| Formula | Symmetry | Method | Plasma frequency along the direction where it is lowest [eV] |
|---|---|---|---|
| Ho2 In1 N1 | R3̄m | ML-DFT-r2SCAN | 3.01 |
| Te2LaMg2 | P4/mbm | ML-DFT-r2SCAN | 1.40 |
| Hf2AuAs3 | Cm | ML-DFT-r2SCAN | 2.05 |
| Bi9 Sb1 | Cm | ML-r²SCAN+rVV10 | 1.41 |
| Cr4 Y3 | C2/m | ML-r²SCAN+rVV10 | 1.17 |
| Cs1 Sc2 Te4 | P2/m | ML-DFT-r2SCAN | 0.51 |
| Al2 Au3 Ga4 Mn1 Pt6 Sc2 | P4̄2m | ML-DFT-r2SCAN | 2.76 |
| Ce3 K4 Na1 O8 | R3̄m | ML-r²SCAN+U | 0.07 |
| In3 Nd4 Ta6 Zn1 | I4/mmm | ML-DFT-r2SCAN | 1.65 |
| Br9 Mn2 Sc1 | P4/mmm | ML-DFT-r2SCAN | 0.60 |
| Ca2 P1 Pt1 W1 | Imm2 | ML-DFT-r2SCAN | 1.42 |
| ordered LaSb₀.₅P₀.₅ | R3̄m | ML-r²SCAN+rVV10 | 1.00 |
| La3Ru2Al3 | C2/m | ML-DFT-r2SCAN | 2.32 |
| Nb1 Pd2 Sn1 Zr5 | R3m | ML-DFT-r2SCAN | 2.29 |
| Ca1 Hf3 N5 Sm1 | R3m | ML-DFT-r2SCAN | 3.85 |
| Ga2 La1 Sn1 | Cmcm | ML-DFT-r2SCAN | 3.16 |
| Zr5Ni18Sb10Pd27 | P4/mmm | ML-DFT-r2SCAN | 1.56 |
| Fe8 Sc1 | I4/mmm | ML-DFT-r2SCAN | 4.18 |
| Ti2Ni4V | P-1 | ML-DFT-r2SCAN | 2.23 |
| Ca4 Pd1 Pt3 | P4/mmm | ML-DFT-r2SCAN | 3.44 |
| Ag1 Au1 Mo1 Pd1 | P4mm | ML-DFT-r2SCAN | 4.51 |
| Bi1 Ga4 Sn3 Sr2 | P4̄m2 | ML-DFT-r2SCAN | 1.69 |
| Ag3 Bi3 Se8 W1 | R3̄m | ML-r²SCAN+rVV10 | 0.73 |
| Co5Ge | R32 | ML-DFT-r2SCAN | 4.64 |